# Approximate values from a learned model for possibly hypothetical materials

When (SnO2)0.512(In2O3)0.163(GeO2)0.221(WO3)0.105 glass is calculated with ML-r²SCAN+rVV10 (remark: a learned potential made the glass), the energy of formation ΔEf is -1.80 eV per atom.
When hexagonal YGaO3 [P63cm] is calculated with ML-r2SCAN, the optical dielectric constant is 3.85.
When rhombohedral ZnC2O2N2 [R3c] is calculated with ML-r2SCAN, the optical dielectric constant is 2.95.
When orthorhombic Rb6ThSn8 [Fmm2] is calculated with ML-HSE06, the estimated bandgap energy is 1.00 eV.
We ran ML-r²SCAN+rVV10 on triclinic C26H6Br4O4S4 [P-1] and found that its effective mass of electrons is 2.76 m_0.
We ran ML-r2SCAN on the (130) surface of ZnIn2HfN4 [Pmn21] and found that its surface formation energy is 1.56 J/m^2.
When the BeTe(110)/c-BN(100) interface is calculated with ML-r²SCAN+rVV10 (remark: this method failed a lab check), the interface separation energy is 1.21 J/m^2.
When the (100) surface of triclinic AlInGaAsP2 [P1] (from the bulk band edges) is calculated with ML-r2SCAN, the valence band maximum below the vacuum level is 5.48 eV.